Sr2PdO4 (Pbca), (001) surface, from the bulk band edges
functional: ML-DFT-HSE06
valence band maximum below the vacuum level: 4.32 eV